{"formula": "tetragonal RePd3Sn4", "sg": "P4/mmm, No. 123", "xc": "ML-r²SCAN", "C_abs/V of a small sphere in water (700–1350 nm) [μm²/μm³]": 4.33}